Estimates for ideal, clean interfaces

formula, functional, interface separation energy [J/m2]
ScPt(110) on an Al(100) substrate, ML-r2SCAN+rVV10, 2.89
AgBr(110) on a cubic CdS(100) substrate, ML-r2SCAN+rVV10, 0.78
Pnnm RuP2(010) on Fm-3m Ba2MgWO6(111), ML-r2SCAN+rVV10, 0.66
I41/a CaWO4(001) on R-3m B6O(01-12), ML-r2SCAN+rVV10, 2.33